Neural-network predictions for real and hypothetical materials.

1. Cu2BeSnTe4 in I-42m, at 300 K: ML-r2SCAN+rVV10 lattice thermal conductivity κ<sub>l</sub> in the c direction 9 W m⁻¹ K⁻¹
2. Tb2SiS5 in Pbam, at 300 K: ML-DFT-r2SCAN lattice thermal conductivity κ<sub>l</sub> in the c direction 3.0 W m⁻¹ K⁻¹
3. monoclinic V<sub>6</sub>Ga<sub>2</sub>Bi<sub>3</sub>O<sub>20</sub> in P2/c, monoclinic, at 300 K: ML-r2SCAN+U lattice thermal conductivity κ<sub>l</sub> in the c direction 2.3 W m⁻¹ K⁻¹
4. monoclinic Sb<sub>2</sub>SiSe<sub>5</sub> in P2<sub>1</sub>/c, monoclinic, at 300 K: ML-r2SCAN+rVV10 lattice thermal conductivity κ<sub>l</sub> in the c direction 0.6 W m⁻¹ K⁻¹